ML-r²SCAN gives tetragonal Se5InGa [P4/mmm] an atomisation energy per atom including spin-orbit effects of 2.85 eV atom⁻¹. ML-r²SCAN gives orthorhombic Y3Sc21Ga8Bi12Se4 [Amm2] an atomisation energy per atom including spin-orbit effects of 4.09 eV atom⁻¹. ML-r²SCAN gives K4Er3ScO8 [R3m] an atomisation energy per atom including spin-orbit effects of 5.72 eV atom⁻¹. ML-r²SCAN predicts that rhombohedral Ca2NbAlGe3Pd3 [R-3m] has an atomisation energy per atom including spin-orbit effects of 4.46 eV atom⁻¹. ML-r2SCAN+rVV10 gives monoclinic Ba3Mg2CaTe6 [C2/m] an atomisation energy per atom including spin-orbit effects of 3.85 eV atom⁻¹. ML-r²SCAN predicts that orthorhombic Ba3Pd4Ge4 [Immm] has an atomisation energy per atom including spin-orbit effects of 4.15 eV atom⁻¹. ML-r2SCAN+rVV10 predicts that monoclinic RbTlWS4 [P21/m] has an atomisation energy per atom including spin-orbit effects of 4.10 eV atom⁻¹. ML-r2SCAN+rVV10 gives tetragonal Na2Sc4BiTe5Pt [I4mm] an atomisation energy per atom including spin-orbit effects of 4.10 eV atom⁻¹. ML-r2SCAN+rVV10 gives rhombohedral TaHSeO [R3m] an atomisation energy per atom including spin-orbit effects of 5.40 eV atom⁻¹. ML-r²SCAN gives beta-Cd3TeO6 an atomisation energy per atom including spin-orbit effects of 3.52 eV atom⁻¹. ML-r2SCAN+rVV10 gives tetragonal La2AgSn4 [P-4m2] an atomisation energy per atom including spin-orbit effects of 4.13 eV atom⁻¹. ML-r²SCAN gives tetragonal Mg10Zn3Cu2Au9 [I4/mmm] an atomisation energy per atom including spin-orbit effects of 3.02 eV atom⁻¹.